Estimates from a network trained on simulations (not first-principles results):

When Sc3AgAl2 (space group P-3m1) is calculated with ML-DFT (r2SCAN), the bulk modulus is 84 GPa.
When LaPd2PtB (space group P4/mmm) is calculated with ML-DFT (r2SCAN), the formation energy is -0.71 eV/atom.
When CuFe8(BF4)7F4 (space group P212121) is calculated with ML-hybrid DFT (HSE06), the estimated band gap is 2.84 eV.
We ran ML-DD-r2SCANH with spin-orbit coupling on MgCd2S3 (space group Cc) and found that its estimated band gap is 3.50 eV.
When the In0.5Ga0.5As0.625Sb0.375/Al0.0625Ga0.9375As0.3125Sb0.6875 interface, pseudomorphic on InAs(001) is calculated with ML-HSE06 with spin–orbit coupling (remark: this method failed a lab check), the hole barrier from the first layer into the second is -0.17 eV.
When Si0.67Al0.33OxNy glass (N/(N+O) = 0.1) is calculated with ML-r2SCAN+rVV10 (remark: a learned potential made the glass), the Young's modulus is 97 GPa.
When the ScIr2/ZnSe (001) contact is calculated with ML-r2SCAN with HSE06 band edges (remark: this method failed a lab check), the electron barrier is 0.81 eV.
We ran ML-r2SCAN+rVV10 with HSE06 band edges on hexagonal Hf (10-10) on a rhombohedral LaAlO3 (01-12) substrate (remark: this method failed a lab check) and found that its electron barrier is 1.67 eV.